| Crystal | Space group | Functional | Electron-phonon resistivity at 300 K [μΩ·cm] |
|---|---|---|---|
| SrLa2C | P-3m1 | ML-DFT (r2SCAN) | 68 |
| Cd4Hg12S7 | I-43m | ML-DFT (r2SCAN) | 96 |